# Properties predicted by machine learning

Compound & Theory & Remark & Result \\
\hline
TiW(111) [bcc (111)] on top of Ba3W2O9(01-12) & ML-r²SCAN+rVV10 & this method failed a lab check & work of separation W_sep 1.96 J/m² \\
monolayer ZrS2 on CoSi2(111) & ML-r²SCAN+rVV10 & - & unrelaxed work of adhesion 0.63 J/m² \\